Machine-learning estimates, not calculations

| Formula | Symmetry | Case | Method | Remark | Result |
|---|---|---|---|---|---|
| monoclinic HfO₂ | #14 | interstitial vanadium diffusion, q=+2 | estimated r2SCAN | - | migration barrier 2.82 eV |
| α-Al₂O₃ | #167 | complex of Ca at the Al position and Na at the Al position | ML-estimated HSE06 | shallow levels aren't counted | donor level (+/0) below Ec 7.46 eV |
| 3C-SiC | F-43m | C on Si's site next to Sn on Si's site | surrogate HSE06 | - | association energy (energy released on pairing) for (C(Si)–Sn(Si))⁰ from C(Si)⁰ + Sn(Si)⁰ 0.16 eV |